In8Mo2Si (C2/m, No. 12)
functional: ML-r²SCAN
ε″ (interband, 1.5 eV): 31